Machine-learning estimates for possibly hypothetical materials (not simulated directly).

formula; theory; remark; result
Sr0.5Pb0.5TiO3/BiGaO3 (substrate: SrTiO3(001)); an ML model of a dielectric-dependent hybrid with spin–orbit coupling; this method failed a lab check; valence band offset of Sr0.5Pb0.5TiO3 with respect to BiGaO3 0.18 eV
BaTi0.5Ge0.5O3/AgTaO3 (substrate: La0.5Bi0.5In0.5Lu0.5O3(001)); an ML model of a dielectric-dependent hybrid with spin–orbit coupling; this method failed a lab check; valence band offset of BaTi0.5Ge0.5O3 with respect to AgTaO3 -0.29 eV
SrZr0.75Sn0.25O3/PbHf0.25Ti0.75O3 (substrate: SrZr0.75Sn0.25O3(001)); an ML model of a dielectric-dependent hybrid with spin–orbit coupling; this method failed a lab check; valence band offset of SrZr0.75Sn0.25O3 with respect to PbHf0.25Ti0.75O3 -1.50 eV
β-Al0.25In0.25Ga1.5O3/β-Al1.5Ga0.5O3 (substrate: β-Ga2O3(010)); an ML model of a dielectric-dependent hybrid with spin–orbit coupling; this method failed a lab check; valence band offset of β-Al0.25In0.25Ga1.5O3 with respect to β-Al1.5Ga0.5O3 0.14 eV
β-Al0.5In0.25Ga1.25O3/β-Al1.25Ga0.75O3 (substrate: β-Al0.25Ga1.75O3(−201)); an ML model of a dielectric-dependent hybrid with spin–orbit coupling; this method failed a lab check; valence band offset of β-Al0.5In0.25Ga1.25O3 with respect to β-Al1.25Ga0.75O3 0.46 eV
PbSnO3/KNbO3 (substrate: LSAT(001)); an ML model of a dielectric-dependent hybrid with spin–orbit coupling; this method failed a lab check; valence band offset of PbSnO3 with respect to KNbO3 0.66 eV
NaTaO3/LaAl0.5Ga0.5O3 (substrate: KTaO3(001)); an ML model of a dielectric-dependent hybrid with spin–orbit coupling; this method failed a lab check; valence band offset of NaTaO3 with respect to LaAl0.5Ga0.5O3 -0.18 eV
β-In0.25Ga1.75O3/β-Al0.75Ga1.25O3 (substrate: β-Al0.75Ga1.25O3(001)); an ML model of a dielectric-dependent hybrid with spin–orbit coupling; this method failed a lab check; valence band offset of β-In0.25Ga1.75O3 with respect to β-Al0.75Ga1.25O3 0.11 eV
β-Al1.25Ga0.75O3/β-Al0.5Ga1.5O3 (substrate: β-Ga2O3(001)); an ML model of a dielectric-dependent hybrid with spin–orbit coupling; this method failed a lab check; valence band offset of β-Al1.25Ga0.75O3 with respect to β-Al0.5Ga1.5O3 -0.20 eV
NaSbO3/KTa0.5Nb0.5O3 (substrate: AgNbO3(001)); an ML model of a dielectric-dependent hybrid with spin–orbit coupling; this method failed a lab check; valence band offset of NaSbO3 with respect to KTa0.5Nb0.5O3 -0.57 eV
β-Al1.5In0.5O3/β-AlIn0.5Ga0.5O3 (substrate: β-Al0.5In0.5GaO3(−201)); an ML model of a dielectric-dependent hybrid with spin–orbit coupling; this method failed a lab check; valence band offset of β-Al1.5In0.5O3 with respect to β-AlIn0.5Ga0.5O3 -0.25 eV
β-AlGaO3/β-Al1.5In0.5O3 (substrate: β-Al1.5In0.25Ga0.25O3(001)); an ML model of a dielectric-dependent hybrid with spin–orbit coupling; this method failed a lab check; valence band offset of β-AlGaO3 with respect to β-Al1.5In0.5O3 0.05 eV
β-Ga2O3/β-Al1.25Ga0.75O3 (substrate: β-AlIn0.5Ga0.5O3(−201)); an ML model of a dielectric-dependent hybrid with spin–orbit coupling; this method failed a lab check; valence band offset of β-Ga2O3 with respect to β-Al1.25Ga0.75O3 0.26 eV
KTa0.5Sb0.5O3/SrTiO3 (substrate: SrHf0.5Sn0.5O3(001)); an ML model of a dielectric-dependent hybrid with spin–orbit coupling; this method failed a lab check; valence band offset of KTa0.5Sb0.5O3 with respect to SrTiO3 -0.68 eV
K0.5Ag0.5TaO3/LaAl0.25Sc0.75O3 on PrScO3(001); an ML model of a dielectric-dependent hybrid with spin–orbit coupling; this method failed a lab check; valence band offset of K0.5Ag0.5TaO3 with respect to LaAl0.25Sc0.75O3 0.23 eV
PbHf0.75Sn0.25O3/AgNbO3 on Sr0.5Pb0.5Hf0.25Sn0.75O3(001); an ML model of a dielectric-dependent hybrid with spin–orbit coupling; this method failed a lab check; valence band offset of PbHf0.75Sn0.25O3 with respect to AgNbO3 -0.07 eV
Sr0.5Ca0.5TiO3/CaZr0.5Ti0.5O3 (substrate: BiAl0.5Lu0.5O3(001)); an ML model of a dielectric-dependent hybrid with spin–orbit coupling; this method failed a lab check; valence band offset of Sr0.5Ca0.5TiO3 with respect to CaZr0.5Ti0.5O3 0.48 eV
β-Al0.25In0.5Ga1.25O3/β-In0.5Ga1.5O3 (substrate: β-Ga2O3(010)); an ML model of a dielectric-dependent hybrid with spin–orbit coupling; this method failed a lab check; valence band offset of β-Al0.25In0.5Ga1.25O3 with respect to β-In0.5Ga1.5O3 0.10 eV
BaSn0.5Ge0.5O3/NaSbO3 (substrate: LaScO3(001)); an ML model of a dielectric-dependent hybrid with spin–orbit coupling; this method failed a lab check; valence band offset of BaSn0.5Ge0.5O3 with respect to NaSbO3 0.39 eV
Ca0.5Pb0.5GeO3/BaTiO3 (substrate: PbHf0.75Ti0.25O3(001)); an ML model of a dielectric-dependent hybrid with spin–orbit coupling; this method failed a lab check; valence band offset of Ca0.5Pb0.5GeO3 with respect to BaTiO3 0.58 eV
Ba0.5Sr0.5Hf0.5Sn0.5O3/SrZrO3 (substrate: LaInO3(001)); an ML model of a dielectric-dependent hybrid with spin–orbit coupling; this method failed a lab check; valence band offset of Ba0.5Sr0.5Hf0.5Sn0.5O3 with respect to SrZrO3 -0.09 eV
KTa0.5Nb0.5O3/LaAl0.75Sc0.25O3 on Sr0.5Pb0.5Hf0.5Sn0.5O3(001); an ML model of a dielectric-dependent hybrid with spin–orbit coupling; this method failed a lab check; valence band offset of KTa0.5Nb0.5O3 with respect to LaAl0.75Sc0.25O3 0.14 eV
β-Al1.5In0.25Ga0.25O3/β-AlGaO3 (substrate: β-Al0.5In0.25Ga1.25O3(−201)); an ML model of a dielectric-dependent hybrid with spin–orbit coupling; this method failed a lab check; valence band offset of β-Al1.5In0.25Ga0.25O3 with respect to β-AlGaO3 -0.02 eV
La0.5Y0.5GaO3/KNbO3 (substrate: LaAlO3(001)); an ML model of a dielectric-dependent hybrid with spin–orbit coupling; this method failed a lab check; valence band offset of La0.5Y0.5GaO3 with respect to KNbO3 -0.15 eV